# Approximate values from a learned model for materials that may not exist (not first-principles results)

1. Ba<sub>4</sub>Ni<sub>8</sub>Sb<sub>7</sub>P [C2/m], nickel vacancy diffusion, path: the easiest: ML-r²SCAN on a learned potential's paths E<sub>mig</sub> 1.23 eV
2. ordered ZrGe<sub>0.75</sub>Si<sub>0.25</sub> [P2<sub>1</sub>/m], germanium vacancy diffusion, path: the easiest: ML-r²SCAN on a learned potential's paths E<sub>mig</sub> 0.81 eV
3. Mg<sub>2</sub>CdTe<sub>3</sub> [Cmc2<sub>1</sub>], interstitial tellurium (Te<sub>i</sub>) diffusion, path: the easiest: ML-r²SCAN+rVV10 on a learned potential's paths E<sub>mig</sub> 0.28 eV
4. CdSbO<sub>3</sub> [R3], interstitial oxygen (O<sub>i</sub>) diffusion, path: the easiest: ML-r²SCAN on a learned potential's paths E<sub>mig</sub> 0.97 eV
5. LiCuGa<sub>2</sub>O<sub>4</sub> [P-3m1], lithium vacancy diffusion, ion charge: 2, path: the easiest: ML-HSE06 on a learned potential's paths E<sub>mig</sub> 0.86 eV
6. LaYCoAlO<sub>6</sub> [P2<sub>1</sub>], oxygen vacancy diffusion, ion charge: -2, path: the easiest: ML-r²SCAN on a learned potential's paths E<sub>mig</sub> 0.70 eV
7. ScTaO<sub>4</sub> (scandium tantalate) [P2/c], oxygen vacancy diffusion, ion charge: -2, path: the easiest: ML-r²SCAN on a learned potential's paths E<sub>mig</sub> 1.19 eV
8. AgMg<sub>2</sub>AlSe<sub>4</sub> [I-42m], interstitial silver (Ag<sub>i</sub>) diffusion, ion charge: 1, path: the easiest: ML-HSE06 on a learned potential's paths E<sub>mig</sub> 0.19 eV
9. Hf<sub>2</sub>ZrO [Pnna], oxygen vacancy diffusion, path: the easiest: ML-r²SCAN on a learned potential's paths E<sub>mig</sub> 2.25 eV
10. Al<sub>4</sub>Bi<sub>2</sub>Ru<sub>6</sub>O<sub>21</sub> [Fd-3m], oxygen vacancy diffusion, ion charge: -2, path: the easiest: ML-r²SCAN on a learned potential's paths E<sub>mig</sub> 1.10 eV
11. LuBO<sub>3</sub> (lutetium borate) [P6<sub>3</sub>/mmc], lutetium vacancy diffusion, ion charge: 3, path: the easiest: ML-HSE06 on a learned potential's paths E<sub>mig</sub> 2.59 eV
12. BaSrMoSeO8 [P1], Sr migration by the interstitial mechanism, charge: 2, path: the easiest: ML-HSE06 on a learned potential's paths E<sub>mig</sub> 0.42 eV
13. Be<sub>6</sub>PdO<sub>8</sub> [Fm-3m], interstitial beryllium (Be<sub>i</sub>) diffusion, ion charge: 2, path: the easiest: ML-r²SCAN on a learned potential's paths E<sub>mig</sub> 1.35 eV
14. SrPd<sub>2</sub>Al [P6<sub>3</sub>/mmc], interstitial palladium (Pd<sub>i</sub>) diffusion, path: the easiest: ML-r²SCAN on a learned potential's paths E<sub>mig</sub> 0.54 eV
15. SrGe4O9 [P-6c2], Sr migration by the vacancy mechanism, charge: 2, path: the easiest: ML-HSE06 on a learned potential's paths E<sub>mig</sub> 1.61 eV
16. Au (gold) [Fmmm], gold vacancy diffusion, path: the easiest: ML-r²SCAN+rVV10 on a learned potential's paths E<sub>mig</sub> 0.49 eV
17. Sc4ZrN5 [C2/m], N migration by the interstitial mechanism, path: the easiest: ML-r²SCAN on a learned potential's paths E<sub>mig</sub> 1.41 eV
18. SrMg<sub>3</sub>Al<sub>5</sub>Sn [Pmma], magnesium vacancy diffusion, path: the easiest: ML-r²SCAN on a learned potential's paths E<sub>mig</sub> 0.64 eV
19. Al4Sb3As [P-43m], Al migration by the interstitial mechanism, charge: 3, path: the easiest: ML-r²SCAN+rVV10 on a learned potential's paths E<sub>mig</sub> 0.80 eV
20. Ra<sub>6</sub>ZrO<sub>8</sub> [P6<sub>3</sub>/mmc], oxygen vacancy diffusion, ion charge: -2, path: the easiest: ML-r²SCAN on a learned potential's paths E<sub>mig</sub> 0.74 eV
21. MgSiN<sub>2</sub> (magnesium silicon nitride) [Pna2<sub>1</sub>], magnesium vacancy diffusion, ion charge: 2, path: the easiest: ML-HSE06 on a learned potential's paths E<sub>mig</sub> 0.62 eV
22. BaSiO<sub>3</sub> (barium metasilicate) [R-3], barium vacancy diffusion, ion charge: 2, path: the easiest: ML-r²SCAN on a learned potential's paths E<sub>mig</sub> 1.08 eV
23. PScS<sub>3</sub> [Pnma], interstitial phosphorus (P<sub>i</sub>) diffusion, ion charge: 3, path: the easiest: ML-HSE06 on a learned potential's paths E<sub>mig</sub> 0.73 eV
24. Bi<sub>2</sub>S<sub>3</sub> (bismuth sulfide) [R-3m], interstitial sulfur (S<sub>i</sub>) diffusion, path: the easiest: ML-HSE06 on a learned potential's paths E<sub>mig</sub> 0.73 eV
25. BaTe (barium telluride) [Pnma], tellurium vacancy diffusion, ion charge: -2, path: the easiest: ML-r²SCAN+rVV10 on a learned potential's paths E<sub>mig</sub> 1.28 eV
26. AgCd [Pm-3m], Ag migration by the interstitial mechanism, path: the easiest: ML-r²SCAN on a learned potential's paths E<sub>mig</sub> 0.02 eV
27. MnSe (manganese selenide) [Pnma], selenium vacancy diffusion, ion charge: -2, path: the easiest: ML-HSE06 on a learned potential's paths E<sub>mig</sub> 1.02 eV
28. BaPoO<sub>3</sub> [P-1], barium vacancy diffusion, ion charge: 2, path: the easiest: ML-HSE06 on a learned potential's paths E<sub>mig</sub> 1.16 eV
29. LuNbO<sub>3</sub> [P2<sub>1</sub>], oxygen vacancy diffusion, ion charge: -2, path: the easiest: ML-HSE06 on a learned potential's paths E<sub>mig</sub> 1.11 eV
30. Zn<sub>2</sub>FeNbO<sub>6</sub> [P2<sub>1</sub>/c], oxygen vacancy diffusion, ion charge: -2, path: the easiest: ML-HSE06 on a learned potential's paths E<sub>mig</sub> 0.92 eV
31. HgGaAsS [Pmn2<sub>1</sub>], interstitial arsenic (As<sub>i</sub>) diffusion, ion charge: 2, path: the easiest: ML-r²SCAN+rVV10 on a learned potential's paths E<sub>mig</sub> 0.43 eV
32. CdBaTe<sub>2</sub> [P-4m2], interstitial tellurium (Te<sub>i</sub>) diffusion, path: the easiest: ML-HSE06 on a learned potential's paths E<sub>mig</sub> 0.32 eV